Rough figures, taken from calculations and perturbed at random

{"formula": "beta-Si3N4", "sg": "P63/m", "case": "P on Si's site next to interstitial H", "xc": "approximate HSE06", "transition level (+2/0) above Ev [eV]": 2.46}
{"formula": "wurtzite GaN", "sg": "P63mc", "case": "Ca on Ga's site next to Cd on Ga's site", "xc": "approximate HSE06", "donor level (+1/0) above Ev [eV]": -0.16}
{"formula": "cubic Y2O3", "sg": "Ia-3", "case": "Ca on Y's site next to N on O's site", "xc": "approximate HSE06", "triple donor level (+3/+2) above Ev [eV]": 1.7}
{"formula": "alpha-quartz GeO2", "sg": "P3121", "case": "Al on Ge's site next to interstitial H", "xc": "approximate HSE06", "donor level (+1/0) above Ev [eV]": 0.58}